ML-DFT (r2SCAN) gives triclinic ScSb<sub>2</sub>S<sub>4</sub> (space group P-1, triclinic) a m<sub>h</sub>* of 0.88 m_0.
ML-HSE06 with spin-orbit coupling where it matters, averaged at 300 K, over all directions predicts that BaBe2As2 (space group R3m) has an avg. m<sub>h</sub>* at the HSE06 level of 0.34 m_0.